ML-DFT (r2SCAN) gives Ba2Nb6O21Te2 (space group C2/m, monoclinic) a high-frequency dielectric constant of 4.8.
ML-DFT (r2SCAN) predicts that NbTeOF7 (space group Cm) has an ε_∞ (r2SCAN) of 2.6.
ML-DFT (r2SCAN) gives Al4F24Na11Tl (space group R3, rhombohedral) a high-frequency dielectric constant of 2.0.
ML-PBEsol+U gives Ge7Li4Ni14O9Re2S28 (space group P-1, triclinic) a high-frequency dielectric constant of 7.7.
ML-DFT (r2SCAN) gives Ag4O8Tm3Y (space group P63/m, hexagonal) a high-frequency dielectric constant of 4.6.
ML-DFT (r2SCAN) gives AlMg3N3 (space group Pbcn, orthorhombic) an ε_∞ (r2SCAN) of 4.7.
ML-r²SCAN0 gives Cs2Mo3O12Ti (space group C2, monoclinic) a high-frequency dielectric constant of 2.8.
ML-DFT (r2SCAN) gives CaCrO4 (space group C2/m) an ε_∞ (r2SCAN) of 3.1.
ML-HSE06, on the structure from r²SCAN gives Gd2O7Zr2 (space group Fd-3m, cubic) an ion-clamped dielectric constant from the HSE06 hybrid functional of 4.2.
ML-hybrid DFT (HSE06) gives As4BaMg5 (space group P-3m1, trigonal) a high-frequency dielectric constant of 8.
ML-hybrid DFT (HSE06) gives Zn3MnSe4 (space group P-1) a high-frequency dielectric constant of 5.9.
ML-DFT (r2SCAN) predicts that BeHgSe2 (space group P213, cubic) has a high-frequency dielectric constant of 8.